Values estimated by a neural network:

At the ML-r²SCAN level, the (010) surface of NaPN2 (P21/c, No. 14) shows an ionization energy of 4.7 eV.
At the ML-r²SCAN level, the (11-20) surface of MoB6O12 (R-3, No. 148) shows an ionization energy of 8.0 eV.
At the ML-r²SCAN level, the (2-1-12) surface of AgYP2Se6 (P-31c, No. 163) shows an ionization energy of 5.8 eV.
According to ML-r²SCAN, the (10-14) surface of barium tellurite (P63/mmc, No. 194) has an ionization energy of 5.1 eV.
According to ML-r²SCAN, the (001) surface of Be2Cu2GeO5 (P-1, No. 2) has an ionization energy of 4.8 eV.
At the ML-r2SCAN+rVV10 level, the (112) surface of ordered ZnTe0.5Se0.5 (P-4m2, No. 115) shows an ionization energy of 5.6 eV.
At the ML-r2SCAN+rVV10 level, the (010) surface of ZnIn2HfN4 (Pmn21) shows an ionization energy of 5.5 eV.
According to ML-r²SCAN, the (101) surface of ordered Cd0.5Hg0.25Zn0.25S (I-42m, No. 121) has an ionization energy of 6.2 eV.
According to ML-r²SCAN, the (100) surface of GaZn2NaTe4 (I-4, No. 82) has an ionization energy of 5.4 eV.
According to ML-r²SCAN, the (010) surface of Be3Ca3Te5S (Imm2, No. 44) has an ionization energy of 5.2 eV.
According to ML-r²SCAN, the (100) surface of NbZrN3 (Pnma, No. 62) has an ionization energy of 5.8 eV.
At the ML-r2SCAN+rVV10 level, the (010) surface of Al3Te5 (Pnnm, No. 58) shows an ionization energy of 5.1 eV.
According to ML-r2SCAN+rVV10, the (02-21) surface of Mg4Cd4O3F12 (R3m, No. 160) has an ionization energy of 6.1 eV.
At the ML-r²SCAN level, the (10-14) surface of sodium metatantalate (R-3c, No. 167) shows an ionization energy of 6.7 eV.
According to ML-r2SCAN+rVV10, the (001) surface of Cs2Cu3In3S4 (P-1) has an ionization energy of 2.8 eV.
At the ML-r2SCAN+D4 level, the (120) surface of ordered CuI0.75Br0.25 (Cm, No. 8) shows an ionization energy of 5.0 eV.